tetragonal Zr₃GeO₈ (001) deposited on hexagonal MoSe₂ (0001) was studied in ML-r2SCAN+rVV10 with HSE06 band edges, where its valence band offset of the film with respect to the substrate equals -3.28 eV.
Within ML-HSE06 with spin–orbit coupling, the AlP/In₀.₁₂₅Al₀.₁₂₅Ga₀.₇₅P heterojunction, pseudomorphic on GaP(001) (remark: this method failed a lab check) is found to have a valence band offset of the first layer with respect to the second layer of -0.59 eV.
the (102) PrTeCl surface (P4/nmm) (from the bulk band edges) was studied in ML-r2SCAN+rVV10 (remark: 4f levels left out), where its VBM depth below vacuum equals 5.07 eV.
Within ML-r2SCAN+rVV10, Co (0001) on a Nb₂C (0001) (anti-CdI2 type) substrate (remark: this method failed a lab check) is found to have a W_sep of 5.09 J m-2.
a-HfSiO₄ with a BaTa overlayer was studied in ML-r²SCAN (remark: a learned potential made the glass), where its work of separation with slabs frozen at the interface geometry equals 2.29 J m-2.
Na8HfSb4 (Fd-3m) was studied in ML-r2SCAN+rVV10, where its shear modulus G equals 11.5 GPa.
Within ML-r2SCAN+rVV10, La2YMgTe5 (Cmc21) is found to have a plasma energy of 1.86 eV.
Within ML-r²SCAN, GaPt₃Y₂Ge₄ (P-4m2) is found to have a predicted VBM–CBM gap of 0.00 eV.
the SiO₂ (101) [I-42d]/TiO₂ (112) [I4₁/amd] interface was studied in ML-r2SCAN+rVV10 (remark: this method failed a lab check), where its W_sep equals 2.23 J m-2.
Hf₄SrBa₃N₈ (P2₁/m) was studied in ML-r2SCANh, where its ion-clamped dielectric constant equals 6.65.
Within ML-r2SCAN+rVV10, from the Fermi surface, Ru2As (Pnma) is found to have an average Drude plasma frequency of 2.88 eV.
Within ML-r²SCAN, Ga₁₀In₃Mn₅La₁₈ (P2/m) is found to have a heat of formation of -0.45 eV atom⁻¹.